Estimated by a model fitted to DFT

At the estimated HSE06 level, interstitial Fe next to interstitial O in baddeleyite-type HfO2 shows a binding energy (positive if they attract) (Fe_i(+1) + O_i(0) → Fe_i–O_i(+1)) of 1.38 eV.
At the estimated HSE06 level, B on Si's site next to Sn on C's site in 4H-SiC (P63mc) (remark: shallow levels aren't counted) shows a (0/-1) level measured from the valence band maximum of 1.56 eV.